Throughout this document, values are a machine-learned model's estimates of what the named functional would produce, not calculations or measurements. Some random noise has been added.

The short answer is that the surrogate r2SCAN bulk-to-interface segregation energy for Sn occupying one Ge site at the interface of Co on Ge(110) (remark: an idealized interface) is -0.2 eV.
For the interface segregation energy (referenced to the dopant inside the semiconductor, negative if the best interface site attracts it) of YGe (CrB type) on Si(001) with one Hf atom in an interstitial position at the interface (remark: an idealized interface), surrogate r2SCAN yields -2.15 eV.
When the Fe3Si/Si(111) heterointerface hosting the Ga-on-Si substitution (remark: an idealized interface) is treated with surrogate r2SCAN, the segregation energy per dopant atom is about -0.8 eV.
Within surrogate r2SCAN, the interface segregation energy (referenced to the dopant inside the semiconductor, negative if the best interface site attracts it) for the amorphous Hf0.6Mg0.4O1.6/Si(001) interface with an interstitial Ag atom (remark: an idealized interface; a learned potential made the glass) comes to -1.3 eV.
In surrogate r2SCAN, the segregation energy per atom (most stable interface position minus a position inside the semiconductor) associated with a single Bi atom replacing Si at the interface that SiGe(001) forms with amorphous Hf0.9Si0.1O1.45N0.36 (remark: an idealized interface; a learned potential made the glass) is about -0.5 eV.
Question: For the B_i defect at the boundary between Si(111) and a film of Zr2Cu (relaxed from COD 1524981) (remark: an idealized interface), what is the interfacial segregation energy in surrogate r2SCAN? Answer: -3.81 eV.
The value we adopt for the surrogate r2SCAN interface segregation energy (lowest-energy interface site minus semiconductor bulk site) of Sn on a host lattice site at the boundary between SiGe(110) and a film of Gd (remark: an idealized interface) is -0.9 eV.
The surrogate r2SCAN number for the interface segregation energy (referenced to the dopant inside the semiconductor, negative if the best interface site attracts it) of an interface between NiP and Si(110) containing a single C interstitial (remark: an idealized interface) is -1.9 eV.
With surrogate r2SCAN, the dopant segregation energy (positive if the dopant prefers the semiconductor interior to every interface site) for the Ga-on-Si substitution at the buried interface of amorphous Hf0.5Zr0.5O1.45N0.36-covered Si(001) (remark: an idealized interface; a learned potential made the glass) is 0.07 eV.
Within surrogate r2SCAN, the segregation energy per atom (most stable interface position minus a position inside the semiconductor) for one B atom in place of a host Si atom at the interface of Si(001) with an overlayer of amorphous Al2O3 (remark: an idealized interface; a learned potential made the glass) comes to -0.40 eV.
According to surrogate r2SCAN, the segregation energy (negative when the best interface site is more stable than a site inside the semiconductor) for Si on a host lattice site at the Ge(001) face beneath a layer of Au2Ga (remark: an idealized interface) equals 0.15 eV.
The surrogate r2SCAN result for the energy of segregation (dopant at the optimal interface site minus dopant in the semiconductor) of an interface between Tl and Si(001) containing C at an interstitial site (remark: an idealized interface) is -2.3 eV.
Evaluating the segregation energy (energy change on moving the dopant from inside the semiconductor to its most stable interface site) for the N interstitial located at the SiGe(001)/Pd2Ge boundary (remark: an idealized interface) with surrogate r2SCAN gives about -1.57 eV.
Surrogate r2SCAN segregation energy per dopant atom for interstitial Cr sitting between the TaC film and the Si(001) surface (remark: an idealized interface): -2.1 eV.
Modelling a single Zr interstitial at the junction of W and Si(110) (remark: an idealized interface) with surrogate r2SCAN, one finds that the interface segregation energy is -2.5 eV.
With surrogate r2SCAN, the interfacial dopant segregation energy for the Bi-on-Si substitution placed at the LaCu2 (relaxed from COD 1524225)-on-SiGe(001) interface (remark: an idealized interface) is about -1.5 eV.
Our surrogate r2SCAN estimate of the interfacial dopant segregation energy for an interface between TaNi2 (relaxed from COD 1522278) and SiGe(001) containing N on a host lattice site (remark: an idealized interface) is -3.6 eV.
